a GaAs/InAlP (In fraction 0.375) heterostructure, coherently strained to (001)-oriented GaP was studied in ML-HSE06 + spin-orbit coupling (remark: this method failed a lab check), where its electron barrier from the first layer into the second equals -0.37 eV.
Within ML-HSE06 + spin-orbit coupling, an InGaAs (In fraction 0.5625)/GaSb heterostructure, coherently strained to (001)-oriented InP (remark: this method failed a lab check) is found to have an electron barrier from the first layer into the second of 0.89 eV.